Estimates for ideal, clean interfaces

Li(110) in contact with WO3(001) (monoclinic tungsten trioxide type) | ML-estimated r2SCAN+rVV10 (remark: this method failed a lab check: a work of adhesion's change between two substrates) | work of separation 2.7 J/m²
Fm-3m ThP(100) on Fm-3m LaS(100) | ML-estimated r2SCAN+rVV10 | work of separation 1.93 J/m²
tetragonal LaCuOSe(102) on a tetragonal AgLaOS(102) substrate | ML-estimated r2SCAN+rVV10 | work of separation 1.59 J/m²
P42/mnm IrO2(101) on P6/mmm MgB2(0001) | ML-estimated r2SCAN+rVV10 | work of separation 3.89 J/m²
trigonal BaZnO2(01-12) on a cubic AlAs(110) substrate | ML-estimated r2SCAN+rVV10 | work of separation 1.5 J/m²
monoclinic HfTe3(001) on a cubic ZnGa2O4(100) substrate | ML-estimated r2SCAN+rVV10 (remark: this method failed a lab check: work of separation) | work of separation 0.32 J/m²
orthorhombic LaRh(010) on a B1 NdS(100) substrate | ML-estimated r2SCAN+rVV10 | work of separation 1.54 J/m²
α-Ga(001) on a fcc Cu(110) substrate | ML-estimated r2SCAN+rVV10 | work of separation 2.57 J/m²
rhombohedral InSe(0001) on a rhombohedral RbHoO2(0001) substrate | ML-estimated r2SCAN+rVV10 | work of separation 0.26 J/m²
cubic TiN(100) on an orthorhombic SrHfO3(101) substrate | ML-estimated r2SCAN+rVV10 (remark: this method failed a lab check: work of separation) | work of separation 2.33 J/m²
tetragonal Bi2O2Se(101) on a hexagonal CaAgAs(10-10) substrate | ML-estimated r2SCAN+rVV10 | work of separation 0.93 J/m²
I4/mmm NbGa3(112) on P6222 TaGe2(10-11) | ML-estimated r2SCAN+rVV10 | work of separation 2.43 J/m²